Estimates, from a fitted model

# ML-estimated mean atomic volume [Å³/atom]
Zr$_2$S$_{0.25}$N$_2$O$_{0.75}$ is 12.83
AgF$_5$Te is 15.32
AgCe2As3 is 23.8
Na$_2$ZnCl$_4$ (sodium tetrachlorozincate) is 24.0
K7SrY2Al15O30 is 14.20
SmCo0.08Mn0.92O3 is 11.70
RbH$_4$C$_5$SPO$_3$ is 13.29
Nd$_6$In$_2$Fe$_2$Se$_{16}$Si is 24.5
Cs$_2$Na$_4$ZrBi$_2$S$_8$ is 27.0
Dy$_2$Al$_6$B$_4$Cu (R-3m, no. 166) is 14.22
GaRbH$_2$OF$_4$ (C2/c, no. 15) is 12.85
SmZnSe$_2$ClO$_6$ is 16.02
Li$_2$Al$_2$ZnO$_5$ is 10.58
CaAsBO5 is 11.41
Li$_5$RbMnP$_4$O$_{14}$ is 12.09
LiFeH$_4$C$_2$FO$_6$ is 9.86